{"formula": "amorphous In73Sn23Zr4 oxide", "xc": "ML-r2SCAN+rVV10", "remark": "a learned potential made the glass", "E_form [eV/atom]": -1.86}
{"formula": "HgAs2", "sg": "P41212, tetragonal", "case": "at 300 K", "xc": "ML-r²SCAN", "lattice thermal conductivity without isotope scattering [W m⁻¹ K⁻¹]": 0.76}
{"formula": "amorphous SiO2/HfO2 with a mixed-oxide dipole layer (50% Nb, 50% Tl)", "xc": "ML-r²SCAN", "remark": "a learned potential made the glass; this method failed a lab check; the HfO2 is largely crystalline", "V_th shift [V]": -0.640}
{"formula": "Cd3Al8Ti21O8", "sg": "P31m, trigonal", "xc": "ML-r²SCAN", "remark": "without LO-TO splitting", "maximum zone-center phonon frequency (no LO-TO splitting) [1/cm]": 552}
{"formula": "Mo11AlSi24", "sg": "P1", "xc": "ML-r²SCAN", "bulk elastic modulus [GPa]": 204}
{"formula": "LiTlMn2Cl6", "sg": "C2/c", "case": "at 300 K", "xc": "ML-r2SCAN+U", "lattice thermal conductivity without isotope scattering [W m⁻¹ K⁻¹]": 0.55}
{"formula": "Ba(110) coating on ZrO2-terminated BaZrO3(001)", "xc": "ML-r2SCAN+rVV10", "remark": "this method failed a lab check", "work of separation W_sep [J m⁻²]": 1.31}
{"formula": "amorphous Sc0.5P0.5O1.71N0.19/InGaAs2", "xc": "ML-r2SCAN with hybrid band edges", "remark": "a learned potential made the glass; this method failed a lab check", "conduction band discontinuity (barrier for electrons) [eV]": 3.82}
{"formula": "Sr4GeO6", "sg": "R-3c", "xc": "ML-HSE06", "ε_∞": 3.50}
{"formula": "SnAg2TeS2", "sg": "Imm2, orthorhombic", "case": "F-for-Te substitution, in the growth that favours it most", "xc": "ML-r2SCAN+rVV10 with HSE06 band edges", "remark": "further charges may be stable", "formation energy with the Fermi level at midgap [eV]": 1.26}
{"formula": "silver", "sg": "P63/mmc, hexagonal", "case": "Cu at infinite dilution", "xc": "ML-r²SCAN", "enthalpy of dissolution of the solute from its elemental form [eV]": 0.44}
{"formula": "interface of NaTaO3 with CaTiO3, pseudomorphic on LaAlO3(001)", "xc": "an ML model of a dielectric-dependent hybrid + SOC", "remark": "this method failed a lab check", "valence band offset (NaTaO3 relative to CaTiO3) [eV]": -0.44}
{"formula": "monolayer ZrS2 on RhTe2", "xc": "ML-r2SCAN+rVV10", "rigid work of separation [J m⁻²]": 0.28}
{"formula": "cubic BeSe(110) on a monoclinic GdNbO4(110) substrate, fit 2", "xc": "ML-r2SCAN+rVV10 with HSE06 band edges", "remark": "4f levels left out", "valence band offset (BeSe relative to GdNbO4) [eV]": 2.06}
{"formula": "Cu5Sb", "sg": "Cmmm", "case": "Cu and Sb on each other's sites, charge: 0", "xc": "ML-r²SCAN", "E_f (close antisite pair) [eV]": 0.60}
{"formula": "Zr2SiO6", "sg": "Pbcn, orthorhombic", "xc": "ML-r²SCAN", "static k value": 20.0}